Machine-learning estimates, not calculations

| formula | theory | remark | ideal work of separation [J m-2] |
|---|---|---|---|
| orthorhombic W2C(010) on a rhombohedral FeBO3(0001) substrate | ML-estimated r2SCAN+rVV10 | this method failed a lab check: work of separation | 2.25 |
| D022 NbGa3(112) on a cubic YIr2(100) substrate | ML-estimated r2SCAN+rVV10 | - | 3.77 |
| Fm-3m YH2(110) on P63/mmc Sr(0001) | ML-estimated r2SCAN+rVV10 | - | 1.16 |
| rhombohedral RbLaO2(0001) on a trigonal Er2O2Se(0001) substrate | ML-estimated r2SCAN+rVV10 | - | 0.28 |
| bcc Nb(110) on an orthorhombic BaCl2(001) substrate | ML-estimated r2SCAN+rVV10 | this method failed a lab check: work of separation | 0.7 |
| P42/mnm MgF2(100) on P-3m1 Hf2N2S(0001) | ML-estimated r2SCAN+rVV10 | - | 0.8 |
| tetragonal Ta2Se(001) on a C15 HfMo2(100) substrate | ML-estimated r2SCAN+rVV10 | - | 1.9 |
| P63/mmc Zn(0001) on P63/mmc Mg(10-10) | ML-estimated r2SCAN+rVV10 | - | 1.32 |
| fcc Al(100) on a cubic TaC(100) substrate | ML-estimated r2SCAN+rVV10 | - | 1.66 |
| orthorhombic YAlO3(110) on a M-LiTa3O8(010) substrate | ML-estimated r2SCAN+rVV10 | - | 2.37 |
| xenotime TbPO4(100) on a tetragonal YPO4(100) substrate | ML-estimated r2SCAN+rVV10 | - | 1.86 |
| fcc Al(111) on a tetragonal CrO2(110) substrate | ML-estimated r2SCAN+rVV10 | - | 2.68 |
| CoAl(110)/MoN(10−11) | ML-estimated r2SCAN+rVV10 | this method has passed no lab check, and failed one on pairs that react | 3.8 |
| rhombohedral CuRhO2(01-12) on a tetragonal KGa3(112) substrate | ML-estimated r2SCAN+rVV10 | - | 1.6 |
| tetragonal Hf5Te4(100) on a rhombohedral Sb(0001) substrate | ML-estimated r2SCAN+rVV10 | - | 0.39 |
| cubic SrO(100) on a cubic TlBr(110) substrate | ML-estimated r2SCAN+rVV10 | - | 0.49 |
| cubic ScB12(100) on a cubic ScAs(100) substrate | ML-estimated r2SCAN+rVV10 | - | 1.81 |
| Pm-3m YPd3(111) on Pm-3m SrTl(100) | ML-estimated r2SCAN+rVV10 | - | 2.06 |
| rutile RuO2(100) on a cubic KBr(110) substrate | ML-estimated r2SCAN+rVV10 | this method failed a lab check: work of separation | 0.43 |
| Pm-3m YB6(110) on I4/mmm In(110) | ML-estimated r2SCAN+rVV10 | - | 1.5 |
| cubic SiC2N4(110) on a fluorite ThO2(110) substrate | ML-estimated r2SCAN+rVV10 | - | 0.66 |
| Fm-3m ScN(100) on R-3m B6As(0001) | ML-estimated r2SCAN+rVV10 | - | 1.79 |
| fluorite-type HgF2(111) on a monoclinic Y2Si2O7(110) substrate | ML-estimated r2SCAN+rVV10 | - | 1.51 |
| rhombohedral LiPb(11-20) on an α-Cr2O3(0001) substrate | ML-estimated r2SCAN+rVV10 | this method failed a lab check: work of separation | 2.11 |
| hexagonal Sr(10-10) on a fcc Pt(111) substrate | ML-estimated r2SCAN+rVV10 | - | 3.27 |
| R-3m B6P(01-12) on R-3m Ba3Nb2O8(0001) | ML-estimated r2SCAN+rVV10 | - | 0.46 |
| orthorhombic VB(010) on a cubic TiIr3(100) substrate | ML-estimated r2SCAN+rVV10 | - | 6.18 |
| cubic Rb2Se(110) on a tetragonal Si3Ge(112) [diamond structure (110)] substrate | ML-estimated r2SCAN+rVV10 | - | 0.87 |
| cubic C(100) on an orthorhombic BiVO4(010) substrate | ML-estimated r2SCAN+rVV10 | - | 2.05 |
| monoclinic TiO(001) on a CrB-type TaB(001) substrate | ML-estimated r2SCAN+rVV10 | - | 3.04 |
| L12 HfIr3(100) on a bcc V(110) substrate | ML-estimated r2SCAN+rVV10 | - | 6.58 |
| P63/m Ti3Se4(11-20) on P6/mmm YbSi2(11-20) | ML-estimated r2SCAN+rVV10 | - | 0.63 |